Machine-learning estimates, not calculations

Crystal & Space group & Case & Theory & Remark & Result \\
\hline
HfO2 & P21/c & 0 state of the Si interstitial, monoclinic & surrogate HSE06 & - & hopping barrier for long-range diffusion 2.33 eV \\
monoclinic ZrO2 & P21/c & V_Zr defect in the first coordination shell of substitutional B on the Zr site & ML-predicted HSE06 & shallow levels aren't counted & 0/-1 level below the conduction band minimum 3.96 eV \\
4H-SiC & - & Cl interstitial paired with a single Sb atom replacing C at nearest-neighbour distance & ML-HSE06 & shallow levels aren't counted & location of ε(+2/0) above the valence band edge 1.89 eV \\
Al2O3 & R-3c & interstitial Co [+2], corundum & estimated HSE06 & - & energy barrier for diffusion (excluding formation) 3.07 eV \\
litharge-type SnO & - & nearest-neighbor pair of a vacancy on the tin site and a Te_O substitution & ML-HSE06 & - & neutral complex dissociation energy 2.03 eV \\
In2O3 & - & diffusing Sn interstitials, q = +2, bixbyite & surrogate HSE06 & - & long-range migration barrier 1.38 eV \\
2H-AlN & - & Ga_N-Y_Al complex & ML-HSE06 & - & fixed-charge binding energy (q = -2) 0.31 eV \\
diamond-cubic Ge & - & first-neighbour pair formed by the Mg_Ge substitutional defect and a single Si atom replacing Ge & estimated HSE06 & - & binding energy (positive if they attract) (Mg_Ge(-2) + Si_Ge(0) → Mg_Ge–Si_Ge(-2)) -0.03 eV \\
bulk 2H-MoS2 & - & Cl on S's site next to O on S's site & ML-predicted HSE06 & shallow levels aren't counted & transition level below conduction band (+1/0) 0.56 eV \\
2H-WSe2 & P63/mmc & Si_W-V_Se pair & ML-HSE06 & - & binding energy when E_F lies at the valence band's top 0.34 eV \\
zinc-blende SiGe & - & complex of one Ca atom in place of a host Si atom and N on the Si sublattice at nearest-neighbour separation, an ordered alloy & surrogate HSE06 & - & binding energy (positive if they attract) (Ca_Si(-1) + N_Si(+1) → Ca_Si–N_Si(0)) 1.14 eV \\
SiO2 & P3221 & 0 state of interstitial Fe atoms, α-quartz & estimated HSE06 & - & migration barrier 0.29 eV \\
AlAs & - & Se_As–V_As pair in charge state +2, zinc-blende & surrogate r2SCAN & - & migration barrier 2.57 eV \\
bixbyite Sc2O3 & - & Pd_int [0] & ML-predicted HSE06 & - & activation energy for migration 1 eV \\
TaN & - & Si_N–V_N complex, WC-type & estimated r2SCAN & - & hopping barrier for long-range diffusion 5.35 eV \\
beta-Ga2O3 & C2/m & C occupying one O site and the N_O substitutional defect on neighbouring sites & surrogate HSE06 & shallow levels aren't counted & +3/+1 charge-state transition energy above the VBM 2.63 eV \\
HfZrO4 & Pc & Hf occupying one Zr site and the Be-on-Zr substitution side by side, an ordered alloy & surrogate HSE06 & - & charge-conserving binding energy for Be_Zr(+2) + Hf_Zr(0) → Be_Zr–Hf_Zr(+2) 0.3 eV \\
silicon & - & Ag on the Si site next to a Pt atom occupying a Si site & ML-estimated HSE06 & shallow levels aren't counted & ε(+1/0) above the valence band maximum 0.3 eV \\
wurtzite GaN & P63mc & Mn occupying one Ga site next to Mn occupying one Ga site & estimated HSE06 & - & binding energy when E_F lies at the conduction band's bottom -0.23 eV \\
orthorhombic Si2N2O & - & first-neighbour pair formed by one Lu atom in place of a host Si atom and the Si vacancy & ML-estimated HSE06 & shallow levels aren't counted & ε(-2/-3) above the valence band maximum 3.62 eV \\
hafnon, HfSiO4 & - & first-neighbour pair formed by As substituting for Si and F on the O sublattice & ML-estimated HSE06 & - & binding energy associated with As_Si(-3) + F_O(-1) → As_Si–F_O(-4) 0.91 eV \\
cuprite Cu2O & - & Al_Cu-Si_Cu pair & surrogate HSE06 & - & association energy for Al_Cu(0) + Si_Cu(+1) → Al_Cu–Si_Cu(+1) 0.25 eV \\
SnO2 & - & -4 state of the Ge_Sn–V_Sn complex, rutile & ML-estimated r2SCAN & - & migration enthalpy 2.35 eV \\
beta-Si3N4 & - & Hf in place of one Si atom beside Ga in place of one Si atom & ML-HSE06 & shallow levels aren't counted & -1/-2 charge-state transition energy above the VBM 5.26 eV \\
tetragonal SrTiO3 & I4/mcm & substitutional Ga on the Ti sublattice next to a Li_Ti substitution & ML-predicted HSE06 & - & binding energy (positive if they attract) (Ga_Ti(-1) + Li_Ti(-1) → Ga_Ti–Li_Ti(-2)) 0.13 eV \\
ceria (CeO2) & Fm-3m & P occupying one Ce site next to the P-on-Ce substitution & ML-HSE06 & - & stabilization energy of the pair in P_Ce(+1) + P_Ce(+2) → P_Ce–P_Ce(+3) 0.87 eV \\
rutile TiO2 & P42/mnm & extra, interstitial N atom beside Ga on the Ti site & estimated HSE06 & shallow levels aren't counted & transition level for +2/+1 relative to the VBM 0.86 eV \\
cubic Y2O3 & Ia-3 & Hf on the Y site next to a Sr_Y substitution & estimated HSE06 & shallow levels aren't counted & transition level for 0/-1 relative to the VBM 5.4 eV \\